Predictions of a model fitted to DFT

With ML-r²SCAN, we obtain for Ba3Pt8Y in R3m, #160 a reflectivity (633 nm) of 59.1 %.